Within ML-DFT-r2SCAN, Cr6Co7Al16 (Fm-3m) is found to have a plasma frequency ωp of 2.02 eV.